Surrogate-model predictions for possibly hypothetical materials (not calculations):

N-doped Cu at 650 K / ML-r2SCAN / ΔG_seg (bulk → GB): -0.6 eV
K solute in hcp Co at 600 K / ML-r2SCAN / ΔG_seg (bulk → GB): -1.7 eV
Se-doped Cu at 750 K / ML-r2SCAN / ΔG_seg (bulk → GB): -0.8 eV
Hf-doped Al at 400 K / ML-r2SCAN / ΔG_seg (bulk → GB): -0.4 eV
Mn in W at 750 K / ML-r2SCAN / ΔG_seg (bulk → GB): -0.6 eV
Sb-doped Ag at 500 K / ML-r2SCAN / ΔG_seg (bulk → GB): -0.2 eV
Mn-doped Ag at 600 K / ML-r2SCAN / ΔG_seg (bulk → GB): 0.0 eV
S-doped Cu at 700 K / ML-r2SCAN / ΔG_seg (bulk → GB): -1.0 eV
Si in hcp Co at 600 K / ML-r2SCAN / ΔG_seg (bulk → GB): -0.3 eV
Ir-doped Au at 800 K / ML-r2SCAN / ΔG_seg (bulk → GB): -0.1 eV
Be-doped Ti at 550 K / ML-r2SCAN / ΔG_seg (bulk → GB): -0.4 eV
F-doped Cu at 600 K / ML-r2SCAN / ΔG_seg (bulk → GB): -0.9 eV